Ru(0001) on an Al-terminated Ti2AlN(0001) substrate
functional: ML-r2SCAN+rVV10
remark: this method failed a lab check
work of separation W_sep: 4.78 J/m²

monoclinic CuHf3O8 (001) surface in #14
functional: an ML model of the study of adsorption in HSE06+D4 (starting from r2SCAN's structures)
ΔE_H* (HSE06+D4): -2.78 eV

VCr3 in P4/mmm
functional: ML-r2SCAN
plasma energy ħω_p: 4.75 eV

monoclinic Pr3Si2S8Br in #15
functional: ML-HSE06
high-frequency relative permittivity: 5.42